# Properties predicted by machine learning for real and hypothetical materials

With ML-DFT (r2SCAN), we obtain for Bi2OF4 in C2/c a transverse sound speed of 1.91 km/s. Calculations on NbTi4Mn5 in P4/mmm with ML-DFT (r2SCAN) yield a transverse sound speed of 3.14 km/s. Calculations on Ba2SeF2 in Ibam with ML-DFT (r2SCAN) yield a transverse sound speed of 1.91 km/s. Calculations on CaLaBaIn in F-43m with ML-DFT (r2SCAN) yield a transverse sound speed of 1.83 km/s. With ML-r²SCAN+U, we obtain for Ba2YCu4Re3Pt8 in C2/m a transverse sound speed of 1.94 km/s. With ML-DFT (r2SCAN), we obtain for the lanthanum titanium nitride La2TiN2 in C2/m a transverse sound speed of 2.95 km/s. Calculations on the Sc-Rh-Mg compound ScRh3Mg4 in P63/m with ML-DFT (r2SCAN) yield a transverse sound speed of 2.64 km/s. With ML-DFT (r2SCAN), we obtain for SrS2Ga2Zn2 in Immm a transverse sound speed of 2.43 km/s.